Surrogate-model predictions

Formula; System; Functional; Binding energy for all-neutral constituents [eV]
4H-SiC; Se substituting for C paired with a V_Si vacancy; estimated HSE06; 6.27